Surrogate-model predictions

At the ML-HSE06 hybrid DFT level, a defect pair of iron replacing aluminum and interstitial oxygen in alpha-Al2O3 (R-3c, #167) shows a complex binding energy (> 0 is attractive) for EF at the VBM of -0.64 eV. According to ML-predicted HSE06 hybrid DFT, a defect pair of beryllium replacing silicon and gallium replacing carbon in 4H-SiC has a complex binding energy (> 0 is attractive) for Be_Si¹⁻ + Ga_C⁰ -> (Be_Si–Ga_C)¹⁻ of 2.12 eV. At the estimated HSE06 hybrid DFT level, a defect pair of arsenic replacing silicon and lithium replacing silicon in low quartz (SiO2) shows a complex binding energy (> 0 is attractive) for neutral defects of 4.37 eV. According to ML-predicted HSE06 hybrid DFT, a defect pair of a substitutional tellurium atom and chromium at an interstitial site in diamond-cubic Ge (Fd-3m, #227) has a complex binding energy (> 0 is attractive) for neutral defects of 0.49 eV. At the surrogate HSE06 hybrid DFT level, a defect pair of carbon replacing silicon and antimony replacing silicon in β-Si3N4 (P63/m, #176) shows a complex binding energy (> 0 is attractive) for C_Si²⁻ + Sb_Si³⁻ -> (C_Si–Sb_Si)⁵⁻ of 0.13 eV. At the surrogate HSE06 hybrid DFT level, a defect pair of a substitutional nitrogen atom and chromium at an interstitial site in diamond cubic Si (Fd-3m, #227) shows a complex binding energy (> 0 is attractive) for N_Si¹⁻ + Cr_i¹⁺ -> (N_Si–Cr_i)⁰ of 1.89 eV. According to ML-HSE06 hybrid DFT, a defect pair of rhenium replacing hafnium and yttrium replacing hafnium in monoclinic HfO2 has a complex binding energy (> 0 is attractive) for EF at midgap of 0.33 eV. At the ML-HSE06 hybrid DFT level, a defect pair of copper replacing gallium and lithium replacing gallium in β-Ga2O3 shows a complex binding energy (> 0 is attractive) for Cu_Ga¹⁻ + Li_Ga²⁻ -> (Cu_Ga–Li_Ga)³⁻ of -0.46 eV. At the ML-predicted HSE06 hybrid DFT level, a defect pair of aluminum replacing gallium and magnesium replacing indium in InGaZnO4 (P2/m, #10) (an ordered alloy) shows a complex binding energy (> 0 is attractive) for Al_Ga⁰ + Mg_In⁰ -> (Al_Ga–Mg_In)⁰ of -0.01 eV. According to ML-predicted HSE06 hybrid DFT, a defect pair of aluminum replacing hafnium and barium replacing hafnium in HfZrO4 (Pc, #7) (an ordered alloy) has a complex binding energy (> 0 is attractive) for Fermi level at the host's own trapped hole's level of 0.98 eV. At the ML-HSE06 hybrid DFT level, a defect pair of nitrogen replacing oxygen and chlorine at an interstitial site in monoclinic ZrO2 (P21/c, #14) shows a complex binding energy (> 0 is attractive) for N_O²⁺ + Cl_i¹⁺ -> (N_O–Cl_i)³⁺ of 0.74 eV. At the ML-HSE06 hybrid DFT level, a defect pair of aluminum replacing gallium and silicon replacing indium in CuAu-type InGaAs2 (an ordered alloy) shows a complex binding energy (> 0 is attractive) for EF at midgap of -0.02 eV.